Approximate values from a learned model for known or invented materials:

Calculations on Mn3TeS8 (R3m) with ML-r²SCAN yield an E_form of -0.5 eV/atom.
With ML-r2SCAN+rVV10, we obtain for Cu7AgGe4S12 (P212121) (remark: without LO-TO splitting) a highest Γ-point phonon frequency of 411 cm-1.
With ML-PBEsol, we obtain for BaPu₃Te₄ (Pm3̄m) a bulk modulus of 51 GPa.
With ML-r²SCAN, we obtain for Mg4Ga2Al5 (P2/m) a bare plasma frequency ω_pl of 7.5 eV.
Calculations on the (10-17) surface of Y2PtGe2 (R-3m) with ML-r²SCAN yield a specific surface energy of 1.1 J m⁻².
Calculations on Sc₃Se₂S(101̄2) surface (P3̄m1) with ML-RPBE yield a RPBE adsorption energy of N of 0.3 eV.
With ML-r²SCAN, we obtain for the interface between crystalline RuW and a-Al₂O₃ (remark: a learned potential made the glass) an unrelaxed work of separation of 2.4 J m⁻².
With ML-RPBE, we obtain for Sr₂Ca₃C₃As₂(010) surface (Pnma) a RPBE-calculated adsorption energy E_ads for NH of 0.4 eV.
With ML-r2SCAN with HSE06 band edges, we obtain for the LaC₂–6H-SiC (0001) interface (remark: this method failed a lab check) a Φ_Bn of 0.8 eV.
With an ML model of the study of a defect (r2SCAN+rVV10, against HSE06's band edges), we obtain for interstitial H in Y2CI2 (R-3m) (remark: further charges may be stable) a defect formation energy for a midgap Fermi level, minimized over the allowed atomic chemical potentials of -0.1 eV.
Calculations on FeHfN₂(011̄2) surface (P3m1) with ML-r²SCAN yield a workfunction of 3.3 eV.
Calculations on C₂₄H₃₀N₆O₆S₄ (P1̄) with ML-r2SCAN+rVV10 yield a hole effective mass of 9 m_e.